Output of a DFT surrogate for real and hypothetical materials (not simulated directly):

With ML-r²SCAN+rVV10 with HSE06 band edges, we obtain for TlAlF₄(001) with a NdSb(100) overlayer (remark: this method failed a lab check; 4f levels left out) an electron Schottky barrier of 1.81 eV.
With ML-r²SCAN+rVV10 with HSE06 band edges, we obtain for AlN(101̄0) with a Nb₂Se(001) overlayer (remark: this method failed a lab check) an electron Schottky barrier of 2.77 eV.
With ML-r²SCAN+rVV10 with HSE06 band edges, we obtain for MgGeP₂(101) with a Nb₃Te(110) overlayer (remark: this method failed a lab check) an electron Schottky barrier of 0.82 eV.
With ML-r²SCAN+rVV10 with HSE06 band edges, we obtain for Ba₃SbN(110) [Pm3̄m] with a tetragonal MoO₂(101) overlayer (remark: this method failed a lab check) an electron Schottky barrier of 0.40 eV.
With ML-r²SCAN+rVV10 with HSE06 band edges, we obtain for rhombohedral CuAlO₂(011̄2) with a Cs(110) overlayer (remark: this method failed a lab check) an electron Schottky barrier of 0.49 eV.
Calculations on AlGaN₂(010) [wurtzite (10-10)] with an ErSb(100) overlayer with ML-r²SCAN+rVV10 with HSE06 band edges (remark: this method failed a lab check; 4f levels left out) yield an electron Schottky barrier of 1.89 eV.
Calculations on BP(110) with a hexagonal NbN(101̄0) overlayer with ML-r²SCAN+rVV10 with HSE06 band edges (remark: this method failed a lab check) yield an electron Schottky barrier of 0.95 eV.
With ML-r²SCAN+rVV10 with HSE06 band edges, we obtain for Ba₂SnO₄(001) with a Zr₅Al₃C(101̄0) overlayer (remark: this method failed a lab check) an electron Schottky barrier of 0.32 eV.
With ML-r²SCAN+rVV10 with HSE06 band edges, we obtain for SrO₂(001) with a Pd₂B(101) overlayer (remark: this method failed a lab check) an electron Schottky barrier of 3.41 eV.
Calculations on K₃As(0001) with a Hf(101̄0) overlayer with ML-r²SCAN+rVV10 with HSE06 band edges (remark: this method failed a lab check) yield an electron Schottky barrier of -0.31 eV.
Calculations on Be₂C(111) with a Mo(110) overlayer with ML-r²SCAN+rVV10 with HSE06 band edges (remark: this method failed a lab check) yield an electron Schottky barrier of 1.10 eV.
Calculations on P6422 TaSi2(0001) on P3121 Te(10-10) with ML-r²SCAN+rVV10 with HSE06 band edges (remark: this method failed a lab check) yield an electron Schottky barrier of 0.35 eV.
With ML-r²SCAN+rVV10 with HSE06 band edges, we obtain for R32 Ni3S2(01-12) on Pbca ZnAs(100) (remark: this method failed a lab check) an electron Schottky barrier of 0.82 eV.
Calculations on SrZnF₄(101) with a Sr₂Nb₅O₉(001) overlayer with ML-r²SCAN+rVV10 with HSE06 band edges (remark: this method failed a lab check) yield an electron Schottky barrier of 1.12 eV.
Calculations on Si₃Ge(210) [diamond structure (310)] with a NbSb₂(001) overlayer with ML-r²SCAN+rVV10 with HSE06 band edges (remark: this method failed a lab check) yield an electron Schottky barrier of 0.52 eV.
With ML-r²SCAN+rVV10 with HSE06 band edges, we obtain for PdCeO₄(110) [C2/m] with a RuAl(100) overlayer (remark: this method failed a lab check) an electron Schottky barrier of 0.65 eV.
Calculations on P-6m2 NbN(10-10) on F-43m AlP(110) with ML-r²SCAN+rVV10 with HSE06 band edges (remark: this method failed a lab check) yield an electron Schottky barrier of 0.65 eV.
Calculations on LaOF(101) with a CuAl₂(211) overlayer with ML-r²SCAN+rVV10 with HSE06 band edges (remark: this method failed a lab check) yield an electron Schottky barrier of 2.43 eV.
Calculations on Bi₂Al₄O₉(010) with a BaAg₅(112̄1) overlayer with ML-r²SCAN+rVV10 with HSE06 band edges (remark: this method failed a lab check) yield an electron Schottky barrier of 0.66 eV.
Calculations on KSmS₂(101̄4) with a TiB₂(0001) overlayer with ML-r²SCAN+rVV10 with HSE06 band edges (remark: this method failed a lab check; 4f levels left out) yield an electron Schottky barrier of 0.41 eV.
Calculations on Pm-3n Mo3Si(110) on Fm-3m ZrO2(111) with ML-r²SCAN+rVV10 with HSE06 band edges (remark: this method failed a lab check) yield an electron Schottky barrier of 1.23 eV.
With ML-r²SCAN+rVV10 with HSE06 band edges, we obtain for P4/mbm Ta3B2(111) on Fm-3m Cs2ZrCl6(111) (remark: this method failed a lab check) an electron Schottky barrier of 0.62 eV.
With ML-r²SCAN+rVV10 with HSE06 band edges, we obtain for GeSb₂S₄(0001) [R3̄m] with a RhTe(101̄0) overlayer (remark: this method failed a lab check) an electron Schottky barrier of 0.18 eV.
With ML-r²SCAN+rVV10 with HSE06 band edges, we obtain for Cu₂HgSiTe₄(001) with a Mo(110) overlayer (remark: this method failed a lab check) an electron Schottky barrier of 0.47 eV.
With ML-r²SCAN+rVV10 with HSE06 band edges, we obtain for SrS(100) with a NbAs(001) overlayer (remark: this method failed a lab check) an electron Schottky barrier of 0.37 eV.
Calculations on Cmcm Pd3Te2(010) on Pm-3m PbTiO3(100) with ML-r²SCAN+rVV10 with HSE06 band edges (remark: this method failed a lab check) yield an electron Schottky barrier of 0.85 eV.
With ML-r²SCAN+rVV10 with HSE06 band edges, we obtain for Ca₄Bi₂O(001) with a TiN(100) overlayer, lattice match 2 (remark: this method failed a lab check) an electron Schottky barrier of 0.47 eV.
With ML-r²SCAN+rVV10 with HSE06 band edges, we obtain for InSb(110) with a Pt₃Te₄(0001) overlayer (remark: this method failed a lab check) an electron Schottky barrier of -0.13 eV.
Calculations on BaO(100) with a TiC(100) overlayer with ML-r²SCAN+rVV10 with HSE06 band edges (remark: this method failed a lab check) yield an electron Schottky barrier of 0.78 eV.
Calculations on CaGeN₂(101) with a ZrB₂(101̄1) overlayer with ML-r²SCAN+rVV10 with HSE06 band edges (remark: this method failed a lab check) yield an electron Schottky barrier of 1.85 eV.
With ML-r²SCAN+rVV10 with HSE06 band edges, we obtain for As₂Te₃(001) with a MoN(101̄1) overlayer (remark: this method failed a lab check) an electron Schottky barrier of 0.09 eV.
Calculations on rhombohedral MoS₂(0001) with an YSe(100) overlayer with ML-r²SCAN+rVV10 with HSE06 band edges (remark: this method failed a lab check) yield an electron Schottky barrier of 0.41 eV.